Estimated by a model fitted to DFT

Crystal	Space group	Case	Theory	Result
periclase (MgO)	-	Mg vacancy beside Cl in place of one O atom	ML-estimated HSE06	binding energy of the pair in charge state -1 2.06 eV
zinc-blende SiGe	F-43m	As_Si-C_i complex, an ordered alloy	ML-estimated HSE06	association energy for As_Si(+1) + C_i(-1) → As_Si–C_i(0) 0.59 eV
monoclinic HfO2	P21/c	complex of a P_O substitution and a H_i interstitial	ML-predicted HSE06	complex binding energy for total charge -2 0.13 eV
bulk hexagonal BN	-	C atom occupying a N site paired with P substituting for B	surrogate HSE06	binding energy (attraction positive) for C_N(-1) + P_B(0) → C_N–P_B(-1) 1.07 eV
diamond cubic Si	-	interstitial Na next to interstitial Si	ML-HSE06	binding energy with pair and constituents neutral 1.06 eV
α-quartz SiO2	P3221	substitutional C on the O site in the first coordination shell of Na on the Si sublattice	ML-predicted HSE06	binding energy (positive if they attract) (between neutral defects) 6.52 eV
cuprite (Cu2O)	-	C substituting for O paired with a Fe atom occupying a Cu site	ML-predicted HSE06	binding energy (positive if they attract) (between neutral defects) 1.77 eV
α-Al2O3	-	complex of Y in place of one Al atom and an extra, interstitial Ni atom	ML-HSE06	Fermi-level-dependent binding energy at the valence band's top -0.1 eV
4H-SiC	-	substitutional O on the C site as a nearest neighbour of Be at an interstitial site	ML-predicted HSE06	Fermi-level-dependent binding energy at mid-gap 0.28 eV
bulk 2H-MoS2	-	nearest-neighbour pair of Ta at a site normally held by Mo and Ta at a site normally held by Mo	surrogate HSE06	complex binding energy for total charge -1 -0.18 eV
2H-WSe2	-	complex of substitutional calcium on the tungsten sublattice and interstitial sodium	ML-estimated HSE06	binding energy for Ca_W(-2) + Na_i(+1) → Ca_W–Na_i(-1) 0.94 eV
rutile GeO2	-	S_O-Cu_i pair	estimated HSE06	binding energy evaluated at the valence band's top -1.73 eV
wurtzite BeO	-	Na-on-Be substitution directly beside the H_i defect	ML-HSE06	binding energy (positive if they attract) (Na_Be(-1) + H_i(-1) → Na_Be–H_i(-2)) -0.4 eV
zinc-blende ZnS	-	P substituting for Zn directly beside the Ag-on-Zn substitution	surrogate HSE06	binding energy (positive if they attract) (between neutral defects) 2.48 eV
β-Ga2O3	-	copper on the gallium site paired with an oxygen vacancy	ML-HSE06	binding energy (positive if they attract) (Fermi level at the conduction band's bottom) 0.84 eV
InGaZnO4	P2/m	first-neighbour pair formed by a single In vacancy and the In monovacancy, an ordered alloy	surrogate HSE06	Fermi-level-dependent binding energy at the conduction band's bottom -2.23 eV
wurtzite AlN	-	complex of an As_N substitution and Ti at an Al site	surrogate HSE06	binding energy when E_F lies at the conduction band's bottom 0.68 eV
wurtzite GaN	P63mc	Ba substituting for Ga next to Mn on the Ga sublattice	ML-predicted HSE06	binding energy for Ba_Ga(+1) + Mn_Ga(+1) → Ba_Ga–Mn_Ga(+2) 0.61 eV
rhombohedral LaAlO3	-	nearest-neighbor pair of Ti on the La site and Ta at a La site	ML-estimated HSE06	binding energy for Ta_La(0) + Ti_La(0) → Ta_La–Ti_La(0) 0.54 eV
bulk 2H-WS2	-	F replacing a S atom next to Mo at a W site	surrogate HSE06	defect-pair binding energy for F_S(0) + Mo_W(0) → F_S–Mo_W(0) 0.06 eV
CuAu-I ordered InGaAs2	-	nearest-neighbour configuration of Mo substituting for In and Ta occupying one In site, an ordered alloy	estimated HSE06	binding energy for all-neutral constituents 0.2 eV
tetragonal SrTiO3	-	nearest-neighbour pair of one N atom in an interstitial position and Sn at a site normally held by Ti	surrogate HSE06	neutral binding energy -0.12 eV
β-Si3N4	-	Sr on Si's site next to Ti on Si's site	surrogate HSE06	binding energy of the 0 complex 0.68 eV
cubic Y2O3	Ia-3	interstitial lithium paired with a sodium atom at an interstitial site	ML-estimated HSE06	pair binding energy for a Fermi level at the conduction band's bottom 0.1 eV
cubic BAs	F-43m	nearest-neighbor pair of silicon substituting for boron and a hafnium atom occupying a boron site	surrogate HSE06	binding energy (positive if they attract) (Fermi level at mid-gap) -0.4 eV
zinc-blende InP	-	one Cu atom in an interstitial position in the first coordination shell of a single P atom replacing In	ML-estimated HSE06	binding energy with the Fermi level at mid-gap 0 eV
zinc-blende GaAs	-	B on the Ga sublattice in the first coordination shell of substitutional Mo on the Ga site	estimated HSE06	energy gain upon B_Ga(0) + Mo_Ga(+1) → B_Ga–Mo_Ga(+1) 0.05 eV
wurtzite ZnO	P63mc	Sb_Zn-Co_i complex	surrogate HSE06	pair binding energy at total charge +4 -1.64 eV
Si2N2O	Cmc21	Se-on-N substitution paired with C at a site normally held by N at nearest-neighbour distance	estimated HSE06	Fermi-level-dependent binding energy at the valence band's top 0.05 eV
ceria (CeO2)	-	C on the Ce site next to substitutional Li on the Ce sublattice	estimated HSE06	stabilization energy of the pair in C_Ce(-2) + Li_Ce(-3) → C_Ce–Li_Ce(-5) 0.08 eV
germanium	-	S atom occupying a Ge site paired with a K atom at an interstitial site	ML-HSE06	binding energy evaluated at the valence band's top -0.06 eV
monoclinic ZrO2	-	complex of P on the Zr site and a Sn_Zr substitution	ML-HSE06	binding energy of the pair in charge state +2 0.39 eV